Estimates, from a fitted model

# ML-estimated band gap [electron volts]; ML-estimated volume per atom [Å³/atom]; ML-estimated enthalpy of formation [eV/atom]; ML-estimated thermal conductivity κ [W/mK]; ML-estimated modulus of rigidity [gigapascals]
AsF3, 6.23, 16.48, -2.19, 1.29, 7.0
Al1.85CdIn0.15Se4, 2.92, 25.6, -0.96, 1.59, 21
Te0.85C0.15O2, 3.78, 14.18, -1.15, 1.45, 21
Zn2InGa8Te2As9, 1.24, 24.0, -0.42, 5.0, 37
K3RbBC8N9, 6.71, 19.54, -0.11, 1.76, 4.9
TlSr2BaCd2O7, 2.36, 15.73, -2.06, 1.36, 43
Gd1.25Sb0.75O1.7Se1.3, 1.33, 19.22, -2.35, 1.84, 34
Fe7O28Ta8, 2.21, 11.35, -2.59, 3.27, 74
K7TaP4, 1.53, 32.0, -0.63, 1.09, 9
Bi2SeI1.95Cl0.05O11, 3.69, 15.17, -0.78, 0.91, 22
GaAs0.16N0.84 (space group P63mc), 2.15, 12.92, -0.58, 20.9, 90
Zn3ClPO4, 4.93, 14.34, -1.97, 2.12, 28
Zr0.9Mn0.1S2, 1.72, 22.2, -1.68, 4.93, 26
BaZr0.73Fe0.27O3, 2.67, 14.25, -3.31, 2.90, 90
ZnSb2Mo0.97Se0.03O7, 3.21, 15.04, -1.71, 1.43, 23
Na2GeSi3O9, 6.34, 11.68, -2.77, 2.75, 52
HgAg2(SbS3)2, 1.71, 23.2, -0.21, 0.437, 13
LaZn0.7Mn0.3AsO, 1.05, 18.74, -2.04, 2.47, 41
RbBi3Cl10, 3.30, 28.4, -1.22, 0.467, 9
ZnInAs0.99P0.01Te, 1.08, 27.9, -0.42, 4.06, 26
Cs0.2K0.8Rb2InCl6 (space group I4/m, #87), 4.70, 31.2, -1.97, 0.76, 8
AgNdSe2, 1.65, 25.1, -1.40, 0.92, 24
ZnMo3SnO8, 1.36, 11.96, -1.90, 2.78, 58
Mo(SiP)3, 1.23, 16.03, -0.42, 10.0, 90
Cs3Sb1.94Bi0.06Cl9, 2.90, 33.2, -1.59, 0.375, 7.4
SrCo0.8Zn0.2SO, 1.67, 18.09, -1.90, 2.13, 34
Si0.6Ge0.4O2, 7.09, 12.73, -2.69, 7.2, 38
Fe0.99Sr0.01TiO3, 1.39, 10.42, -2.59, 3.29, 68
Fe2GaP3O12 (space group P63/m), 2.98, 11.89, -2.26, 4.33, 48
KAs0.5P0.5O3, 5.27, 15.63, -2.21, 1.76, 16
Cd6Ge6S24H12 (space group R-3, #148), 3.28, 20.0, -0.48, 1.88, 14
Sr11Mg2Al3Si4N17, 3.20, 14.80, -1.28, 1.94, 53